Neural-network predictions for real and hypothetical materials (not calculations):

Formula, Space group, System, Method, Remark, Result
Tl2BiInS4, R-3m, (01-18) surface, ML-r²SCAN, -, VBM depth below vacuum 4.9 eV
Ru2ReV, "Fm-3m, No. 225", -, ML-r²SCAN, -, plasma energy 5.0 eV
Mg2Ge2As3P, "C2, No. 5", -, ML-r²SCAN, -, predicted band gap 1.4 eV
TlTaNa2TeSe3, "P2, No. 3", -, ML-HSEsol, -, static dielectric constant 11
W2CaO5, "P2_1/c, No. 14", W vacancy, ML-r2SCAN with HSE06 band edges, further charges may be stable, (0/1+) charge transition level above the VBM 0.4 eV
K0.5Ag0.5TaO3/Ba0.5Sr0.5Hf0.75Ti0.25O3 heterojunction (substrate: SrHf0.75Ti0.25O3(001)), -, -, an ML model of a dielectric-dependent hybrid with spin–orbit coupling, this method failed a lab check, CBM of the second layer relative to the first layer 0.7 eV
zinc gallium telluride, "I-4, No. 82", N substituting for Te, ML-r2SCAN+rVV10 with HSE06 band edges, further charges may be stable, (1-/0) charge transition level above the VBM 0.1 eV
orthorhombic barium metagermanate, -, "migration of the Ba vacancy, ion charge: 2, path: the easiest", ML-r2SCAN on a learned potential's paths, -, Em 0.9 eV
Dy2CuSb(331) surface, "Fm-3m, No. 225", -, ML-r²SCAN, -, E_surf 0.9 J/m^2
R-3 MgPdF6(01-12) with a P6_3/mmc V2AlC(0001) overlayer, -, -, ML-r2SCAN+rVV10 with HSE06 band edges, this method failed a lab check, barrier height ΦBn 1.0 eV
Rh3Ni16Y21(110) surface, "Im-3m, No. 229", -, ML-r²SCAN, -, workfunction 3.2 eV
amorphous Si57B31In12 oxide, -, -, ML-r2SCAN with HSE06's shift, a learned potential made the glass; this method failed a lab check, predicted optical band gap (Tauc) 5.5 eV